Surrogate-model predictions for materials that may not exist:

Calculations on Ca2 Cu1 Ga4 Pt3 (space group No. 115) with ML-DFT-r2SCAN yield a reflectance (650 nm) of 71 %.
Calculations on Ag2 Au5 Zn2 (space group No. 2) with ML-DFT-r2SCAN yield a reflectance (650 nm) of 85 %.
Calculations on Cu5 Hf3 Pd15 Pt9 (space group No. 164) with ML-DFT-r2SCAN yield a reflectance (650 nm) of 62 %.
With ML-r2SCAN+rVV10, we obtain for Cu1 La1 Pa1 (space group No. 129) a reflectance (650 nm) of 66 %.
Calculations on Ga1 Sc3 W4 (space group No. 123) with ML-DFT-r2SCAN yield a reflectance (650 nm) of 57 %.
Calculations on Ag1 As1 In5 (space group No. 123) with ML-DFT-r2SCAN yield a reflectance (650 nm) of 78 %.
With ML-DFT-r2SCAN, we obtain for Au4IrSn (space group C2/m) a reflectance (650 nm) of 61 %.
With ML-DFT-r2SCAN, we obtain for CaAg2Sn (space group Fm-3m) a reflectance (650 nm) of 66 %.
Calculations on BaSrAu2In2 (space group P-3m1) with ML-DFT-r2SCAN yield a reflectance (650 nm) of 62 %.
With ML-DFT-r2SCAN, we obtain for Ga2 Hf3 Ir2 Ni1 Zn1 (space group No. 38) a reflectance (650 nm) of 51 %.
With ML-DFT-r2SCAN, we obtain for Zn3 Zr1 (space group No. 221) a reflectance (650 nm) of 50 %.
With ML-DFT-r2SCAN, we obtain for Al4Ag3Au3 (space group R-3) a reflectance (650 nm) of 67 %.
With ML-DFT-r2SCAN, we obtain for Al2 Ga1 Rh2 (space group No. 164) a reflectance (650 nm) of 54 %.
Calculations on Ga1 Te2 Y1 (space group No. 191) with ML-r2SCAN+rVV10 yield a reflectance (650 nm) of 39 %.
Calculations on Co4 Fe5 Ni6 Pt4 (space group No. 216) with ML-DFT-r2SCAN yield a reflectance (650 nm) of 64 %.
Calculations on Ti2ZrMn4 (space group I4/mmm) with ML-DFT-r2SCAN yield a reflectance (650 nm) of 53 %.
With ML-DFT-r2SCAN, we obtain for Y3Ti4In13Ni4 (space group P-6) a reflectance (650 nm) of 55 %.
Calculations on Cu4 Zn3 Zr1 (space group No. 166) with ML-DFT-r2SCAN yield a reflectance (650 nm) of 63 %.
With ML-DFT-r2SCAN, we obtain for Sb1 V5 Zr1 (space group No. 123) a reflectance (650 nm) of 55 %.
Calculations on Au1 Cu6 La2 Si4 (space group No. 166) with ML-DFT-r2SCAN yield a reflectance (650 nm) of 50 %.
With ML-DFT-r2SCAN, we obtain for Ag2 Sn3 Th3 Y3 Zn1 (space group No. 38) a reflectance (650 nm) of 52 %.
With ML-DFT-r2SCAN, we obtain for Sn2 Sr1 (space group No. 186) a reflectance (650 nm) of 48 %.
Calculations on Mg8Au2Ga (space group Immm) with ML-DFT-r2SCAN yield a reflectance (650 nm) of 67 %.
Calculations on Ag5 Ga4 Pd2 (space group No. 12) with ML-DFT-r2SCAN yield a reflectance (650 nm) of 72 %.